Task: estimate the ML-r2SCAN+rVV10 result for a-ZrO₂-HfO₂-Nb₂O₅ (molar ratio 54:31:14.9) (remark: a learned potential made the glass).
Answer: material density 6.29 g cm⁻³

Q: What does ML-r2SCAN+rVV10 give for a-La₂O₃-SiO₂-B₂O₃ (molar ratio 32.2:63:4.8) (remark: a learned potential made the glass)?
A: The material density is 4.56 g cm⁻³.

Task: estimate the ML-r2SCAN+rVV10 result for a-Al₂O₃-B₂O₃-SiO₂-BaO (molar ratio 25.5:16.3:31.2:27) (remark: a learned potential made the glass).
Answer: material density 3.21 g cm⁻³

Task: estimate the ML-r2SCAN+rVV10 result for a-Li₂O-Bi₂O₃ (molar ratio 96:4) (remark: a learned potential made the glass).
Answer: material density 2.86 g cm⁻³